Learned estimates of DFT results for known or invented materials:

* Ge5Ru3S5Te2 (space group Pmn21), (0 1 0) face: ML-RPBE ΔE_H (RPBE) -0.10 eV